Crystal & Symmetry & Method & Remark & Predicted hydrostatic deformation potential of the lowest direct gap (dE/d ln V) [eV] \\
\hline
C11H11CuN2O3Se & P-1 & ML-r2SCAN+rVV10 & - & 0.4 \\
AgBi5Se8 & P6_3/m & ML-r2SCAN+rVV10 & - & 0.6 \\
K4Ge(P2O6)2 & C2/c & ML-r2SCAN+rVV10 & - & 0.0 \\
YOs2F11 & Ibam & ML-r2SCAN+U & - & 0.0 \\
K3Er2IrS6 & C2/m & ML-r2SCAN & 4f levels left out & -0.4 \\
La2O3 & P-3m1 & ML-r2SCAN & - & -0.9 \\
Fe2CrTaO6 & P2_1/m & ML-r2SCAN+U & - & 1.7 \\
C11H19NO8 & P21 & ML-r2SCAN+rVV10 & - & 0.8 \\